Predictions of a model fitted to DFT for known or invented materials.

According to ML-r²SCAN+rVV10 with HSE06 band edges, single-layer SnO supported on VS₂ (remark: this method failed a lab check) has an electron barrier height of 2.99 eV.
According to ML-r²SCAN+rVV10 with HSE06 band edges, single-layer WSi₂N₄ supported on Pt(110) (remark: this method failed a lab check) has an electron barrier height of 1.07 eV.
According to ML-r²SCAN+rVV10 with HSE06 band edges, single-layer TiS₃ supported on Pb(111) (remark: this method failed a lab check) has an electron barrier height of 0.19 eV.
At the ML-r²SCAN+rVV10 with HSE06 band edges level, single-layer BiOI supported on PdTe₂ (remark: this method failed a lab check) shows an electron barrier height of -0.06 eV.
At the ML-r²SCAN+rVV10 with HSE06 band edges level, monolayer BiOI on Sn(100) (remark: this method failed a lab check) shows an electron barrier height of -0.34 eV.
According to ML-r²SCAN+rVV10 with HSE06 band edges, single-layer MoS₂ supported on Bi(01-12) (remark: this method failed a lab check) has an electron barrier height of 0.35 eV.
According to ML-r²SCAN+rVV10 with HSE06 band edges, single-layer h-BN supported on HfTe₂ (remark: this method failed a lab check) has an electron barrier height of 3.75 eV.
At the ML-r²SCAN+rVV10 with HSE06 band edges level, single-layer PtTe₂ supported on W(110) (remark: this method failed a lab check) shows an electron barrier height of 1.06 eV.
At the ML-r²SCAN+rVV10 with HSE06 band edges level, monolayer GeS on ZrSiS (remark: this method failed a lab check) shows an electron barrier height of 1.60 eV.
At the ML-r²SCAN+rVV10 with HSE06 band edges level, monolayer MoSe2 on Bi(0001) (remark: this method failed a lab check) shows an electron barrier height of 0.30 eV.
At the ML-r²SCAN+rVV10 with HSE06 band edges level, single-layer MoSi₂N₄ supported on Al(100) (remark: this method failed a lab check) shows an electron barrier height of 0.65 eV.
According to ML-r²SCAN+rVV10 with HSE06 band edges, single-layer WSSe (S side down) supported on Al(110) (remark: this method failed a lab check) has an electron barrier height of 0.31 eV.
According to ML-r²SCAN+rVV10 with HSE06 band edges, single-layer SnS₂ supported on MoSi₂(110) (remark: this method failed a lab check) has an electron barrier height of 0.32 eV.
At the ML-r²SCAN+rVV10 with HSE06 band edges level, single-layer PtSe₂ supported on Sb(01-12) (remark: this method failed a lab check) shows an electron barrier height of 0.59 eV.
At the ML-r²SCAN+rVV10 with HSE06 band edges level, monolayer ZrSe2 on Re(10-10) (remark: this method failed a lab check) shows an electron barrier height of 0.43 eV.
According to ML-r²SCAN+rVV10 with HSE06 band edges, monolayer GaTe on Ca2N (remark: this method failed a lab check) has an electron barrier height of 0.48 eV.
At the ML-r²SCAN+rVV10 with HSE06 band edges level, single-layer SnO supported on RuAl(110) (remark: this method failed a lab check) shows an electron barrier height of 1.87 eV.
At the ML-r²SCAN+rVV10 with HSE06 band edges level, single-layer WSSe (S side down) supported on Ta(110) (remark: this method failed a lab check) shows an electron barrier height of 0.69 eV.
According to ML-r²SCAN+rVV10 with HSE06 band edges, single-layer SnS₂ supported on As(01-12) (remark: this method failed a lab check) has an electron barrier height of 0.22 eV.
According to ML-r²SCAN+rVV10 with HSE06 band edges, monolayer ZrS2 on Ir(110) (remark: this method failed a lab check) has an electron barrier height of 0.69 eV.
At the ML-r²SCAN+rVV10 with HSE06 band edges level, single-layer h-BN supported on Mo(111) (remark: this method failed a lab check) shows an electron barrier height of 1.89 eV.
At the ML-r²SCAN+rVV10 with HSE06 band edges level, single-layer ZrS₂ supported on Mo(110) (remark: this method failed a lab check) shows an electron barrier height of 0.55 eV.
At the ML-r²SCAN+rVV10 with HSE06 band edges level, single-layer SnSe₂ supported on V(110) (remark: this method failed a lab check) shows an electron barrier height of 0.58 eV.
According to ML-r²SCAN+rVV10 with HSE06 band edges, single-layer antimonene supported on Mo(111) (remark: this method failed a lab check) has an electron barrier height of 1.03 eV.
According to ML-r²SCAN+rVV10 with HSE06 band edges, monolayer TiS3 on NiSi2(110) (remark: this method failed a lab check) has an electron barrier height of 0.23 eV.
At the ML-r²SCAN+rVV10 with HSE06 band edges level, single-layer GaTe supported on Fe(110) (remark: this method failed a lab check) shows an electron barrier height of 0.63 eV.
At the ML-r²SCAN+rVV10 with HSE06 band edges level, single-layer WSSe (Se side down) supported on Rh(100) (remark: this method failed a lab check) shows an electron barrier height of 1.11 eV.
According to ML-r²SCAN+rVV10 with HSE06 band edges, monolayer ZrS3 on Pd(100) (remark: this method failed a lab check) has an electron barrier height of 0.46 eV.
At the ML-r²SCAN+rVV10 with HSE06 band edges level, monolayer ZrNCl on ZrSiTe (remark: this method failed a lab check) shows an electron barrier height of 0.34 eV.
According to ML-r²SCAN+rVV10 with HSE06 band edges, single-layer phosphorene supported on VSe₂ (remark: this method failed a lab check) has an electron barrier height of 1.17 eV.
At the ML-r²SCAN+rVV10 with HSE06 band edges level, single-layer SnS₂ supported on Al(111) (remark: this method failed a lab check) shows an electron barrier height of 0.88 eV.
At the ML-r²SCAN+rVV10 with HSE06 band edges level, single-layer ZrS₃ supported on HfSiS (remark: this method failed a lab check) shows an electron barrier height of 0.19 eV.